Estimates, from a fitted model

# ML-estimated Debye temperature [kelvin]; ML-estimated formation enthalpy [eV/atom]; ML-estimated atomic volume [Å^3]; ML-estimated total thermal conductivity [W/(m K)]; ML-estimated Young's modulus [gigapascals]
SrGeAg2Se4, 176 -0.77 25.3 0.51 40
SmSn2C (No. 62), 239 -0.37 21.3 14.5 90
Sn2Pd2Au, 203 -0.48 18.59 26.9 90
Te0.64W0.36, 133 -0.14 25.5 6.1 45
HoMg2Ni9, 386 -0.25 13.28 22.9 170
Cs0.08Rb0.92Br, 133 -2.02 41.4 1.69 16
TaIrTiPSc (Im-3m), 329 -1.01 16.07 4.05 230
Na3Fe2AsO6, 424 -1.79 12.47 2.07 80